Estimated by a model fitted to DFT

Q: What does ML-predicted r²SCAN+rVV10 give for Fm-3m Pd(110) on Pm-3n Nb3Sn(111)?
A: The work of separation (WoS) is 5.01 J/m².

Task: estimate the ML-predicted r²SCAN+rVV10 result for a Mo<sub>2</sub>N(100) [I4<sub>1</sub>/amd]/BiCuS<sub>2</sub>(001) [Pnma] junction (remark: this method failed a lab check: work of separation).
Answer: work of separation (WoS) 1.53 J/m²

Task: estimate the ML-predicted r²SCAN+rVV10 result for a NaI(110) [Fm-3m]/Rb<sub>2</sub>Se(110) [Fm-3m] junction.
Answer: work of separation (WoS) 0.37 J/m²

Q: What does ML-predicted r²SCAN+rVV10 give for a TiIr<sub>3</sub>(100) [Pm-3m]/Pt<sub>3</sub>Si(10-1) [C2/m] junction?
A: The work of separation (WoS) is 4.49 J/m².